Machine-learning estimates, not calculations

| Crystal | Method | Remark | Work of separation [J/m²] |
|---|---|---|---|
| P6/mmm YSi2(10-11) on P42/n Nb3Si(100) | ML-estimated r2SCAN+rVV10 | - | 3.16 |
| ScRh$_{3}$(111) [Pm$\bar{3}$m]/Co$_{2}$Si(001) [Pnma] interface | ML-estimated r2SCAN+rVV10 | - | 4.31 |
| ScPt(111) [Pm$\bar{3}$m]/Sc$_{5}$Si$_{3}$(0001) [P6$_{3}$/mcm] interface | ML-estimated r2SCAN+rVV10 | - | 3.57 |
| La(111)/BeAl$_{2}$O$_{4}$(100) stack | ML-estimated r2SCAN+rVV10 | this method failed a lab check: a work of adhesion's change between two substrates | 2.46 |
| HfTe$_{3}$(001) [P2$_{1}$/m]/La$_{2}$O$_{2}$Se(01$\bar{1}$1) [P$\bar{3}$m1] interface | ML-estimated r2SCAN+rVV10 | this method failed a lab check: work of separation | 0.55 |
| I-42m V3S(110) on Fm-3m Li3Sb(100) | ML-estimated r2SCAN+rVV10 | this method failed a lab check: work of separation | 1.32 |
| ZrTe(10$\bar{1}$1) [P$\bar{6}$m2]/Ba$_{3}$W$_{2}$O$_{9}$(01$\bar{1}$2) [R$\bar{3}$c] interface | ML-estimated r2SCAN+rVV10 | this method failed a lab check: work of separation | 1.22 |
| RuB$_{2}$(001) [Pmmn]/PdTe(10$\bar{1}$0) [P6$_{3}$/mmc] interface | ML-estimated r2SCAN+rVV10 | - | 2.44 |